Surrogate-model predictions for materials that may not exist (not first-principles results).

[ML-HSE06 hybrid DFT] monoclinic O16Sm2SrW4 (No. 15): E_f = -2.7 eV atom⁻¹